Estimates for ideal, clean interfaces

compound & method & remark & result \\
\hline
hexagonal C(0001) on top of PdHg(111) & ML-estimated r2SCAN+rVV10 & - & work of separation (WoS) 0.49 J m-2 \\
ZrB$_{12}$(100) on top of Hf$_5$Te$_4$(100) & ML-estimated r2SCAN+rVV10 & - & work of separation (WoS) 1.39 J m-2 \\
V$_2$AlC(0001) on top of XeIF$_7$(001) & ML-estimated r2SCAN+rVV10 & this method failed a lab check: work of separation & work of separation (WoS) 3.92 J m-2 \\
Ni$_3$B(010) on top of Be(0001) & ML-estimated r2SCAN+rVV10 & - & work of separation (WoS) 4.74 J m-2 \\
Zr$_2$Ni(110) on top of Mn$_3$Ga(001) & ML-estimated r2SCAN+rVV10 & - & work of separation (WoS) 3.47 J m-2 \\
P6222 NbSi2(10-10) on Fm-3m KBr(100) & ML-estimated r2SCAN+rVV10 & this method failed a lab check: work of separation & work of separation (WoS) 0.66 J m-2 \\
LaTaO$_4$(001) on top of ZnSe(110) & ML-estimated r2SCAN+rVV10 & - & work of separation (WoS) 0.86 J m-2 \\
ScF$_3$(100) on top of RbN$_3$(112) & ML-estimated r2SCAN+rVV10 & - & work of separation (WoS) 0.82 J m-2 \\
Pnma NiSi(011) on I4/mmm Mn2Au(001) & ML-estimated r2SCAN+rVV10 & - & work of separation (WoS) 3.31 J m-2 \\
CoSn$_2$(110) on top of TiO$_2$(100) [P4$_2$/mnm] & ML-estimated r2SCAN+rVV10 & this method failed a lab check: work of separation & work of separation (WoS) 0.51 J m-2 \\
Pm-3m TbZn(111) on P4/mmm PdHg(101) & ML-estimated r2SCAN+rVV10 & - & work of separation (WoS) 2.59 J m-2 \\
Ni$_3$Si(110) on top of Nb$_5$Te$_4$(100) & ML-estimated r2SCAN+rVV10 & - & work of separation (WoS) 2.19 J m-2 \\
Mo$_2$C(010) on top of Pd(110) & ML-estimated r2SCAN+rVV10 & - & work of separation (WoS) 4.35 J m-2 \\
Fm-3m LiF(100) on R-3m CuGaO2(01-12) & ML-estimated r2SCAN+rVV10 & - & work of separation (WoS) 0.41 J m-2 \\
ScPt$_3$(111) on top of MgCu$_2$(111) & ML-estimated r2SCAN+rVV10 & - & work of separation (WoS) 3.62 J m-2 \\
Au(110) on top of Pd$_3$B(001) & ML-estimated r2SCAN+rVV10 & - & work of separation (WoS) 2.46 J m-2 \\
MgPd(111) on top of MgTe(10$\bar{1}$0) & ML-estimated r2SCAN+rVV10 & this method failed a lab check: work of separation & work of separation (WoS) 1.48 J m-2 \\
Fd-3m LaRh2(110) on P21/c MoO2(100) & ML-estimated r2SCAN+rVV10 & - & work of separation (WoS) 2.07 J m-2 \\
I4/mmm VNi3(001) on R-3m CdCN2(01-12) & ML-estimated r2SCAN+rVV10 & this method failed a lab check: work of separation & work of separation (WoS) 2.03 J m-2 \\
Nb(110) on top of V$_3$Si(110) & ML-estimated r2SCAN+rVV10 & - & work of separation (WoS) 4.77 J m-2 \\
W(110) coating on TiSi-terminated Mn5Si3-type Ti$_5$Si$_3$(0001) & ML-estimated r2SCAN+rVV10 & this method has passed no lab check, and failed one on pairs that react & interfacial cleavage energy 4.67 J m-2 \\
Pd$_7$Se$_2$(001) on top of SrSnO$_3$(001) & ML-estimated r2SCAN+rVV10 & this method failed a lab check: work of separation & work of separation (WoS) 1.3 J m-2 \\
Ti$_5$Si$_4$(101) on top of Sr$_4$As$_2$O(001) & ML-estimated r2SCAN+rVV10 & this method failed a lab check: work of separation & work of separation (WoS) 1.24 J m-2 \\
TiSi$_2$(111) [Fddd] on top of TiSi(210) & ML-estimated r2SCAN+rVV10 & - & work of separation (WoS) 2.71 J m-2 \\
Os(10$\bar{1}$1) on top of Mo$_2$C(010) & ML-estimated r2SCAN+rVV10 & - & work of separation (WoS) 5.46 J m-2 \\
Fm-3m Pt(110) on Fm-3m Ca(100) & ML-estimated r2SCAN+rVV10 & - & work of separation (WoS) 4.12 J m-2 \\
Au(111) on top of BaSnO$_3$(110) & ML-estimated r2SCAN+rVV10 & this method failed a lab check: work of separation & work of separation (WoS) 1.02 J m-2 \\
SnO(001) on top of ZnGa$_2$Se$_4$(100) & ML-estimated r2SCAN+rVV10 & - & work of separation (WoS) 0.25 J m-2 \\
Cu$_3$Au(100) on top of ZrTe(10$\bar{1}$0) & ML-estimated r2SCAN+rVV10 & - & work of separation (WoS) 1.42 J m-2 \\
F-43m GaAs(111)B on Fm-3m Li2S(111) & ML-estimated r2SCAN+rVV10 & - & work of separation (WoS) 0.78 J m-2 \\
SmRh(111) on top of Y$_2$C(0001) & ML-estimated r2SCAN+rVV10 & - & work of separation (WoS) 2.74 J m-2 \\
W(110) coating on rock salt-type KBr(001) & ML-estimated r2SCAN+rVV10 & this method failed a lab check: a work of adhesion's change between two substrates & interfacial cleavage energy 0.52 J m-2 \\